Estimates, from a fitted model

# ML-estimated bandgap [electronvolts]
Ge₀.₉₂Si₀.₀₈F₄: 8.48
monoclinic K₁.₉₄Tl₀.₀₆Gd₂Sb₂Se₉ (C2/m): 1.28
monoclinic F₀.₀₅P₀.₉₅PbSe₃ (P2₁/c): 1.83
Fe0.9118In0.0282O: 1.13
ordered Mg₀.₃Cd₀.₁Hg₀.₆Te₀.₂S₀.₈: 1.41
Sr₂Sn₀.₁₅Pb₀.₈₅O₄: 2.04
SrScAgS3: 2.31
Al₂Ba₆GeSe₁₁: 2.29
Ag3SeBr: 0.83
monoclinic Cs₄CuSb₀.₆In₁.₄Cl₁₂ (C2/m): 1.88
SnZr0.83Ti0.17Se3: 0.87
Tb2NbBO7: 3.98
DyO₁₂P₄Rb: 7.43
CeCsAsS₄: 2.15
LiSi3: 0.86
KC₀.₈Ru₀.₂: 1.97
Cs3AgSn3S8: 2.37
Ga₂CuTe₄: 0.97
InCr2Se4Br: 1.06
HgMgTe1.5Se0.5: 1.18
La0.22Ti0.25Si0.75Pb0.67O3: 3.60
PSI: 2.31
Cu₃Cd₂As₃S₈: 1.79
orthorhombic Ag₂MgGeS₄ (Pmn2₁): 2.67
Ga₄V₂O₁₁: 3.12
ErCr₀.₉Al₀.₁O₃: 3.37
Ti₄Ca₆La₂O₁₇: 3.82
K₀.₅Cs₀.₅Cl: 8.18
NiIn0.02C1.98S2N2: 2.38
Gd₂TeCl₄: 3.13
ZnSe₀.₉₈S₀.₀₂: 2.66
NaCu₀.₉₅Ag₀.₀₅Te: 1.52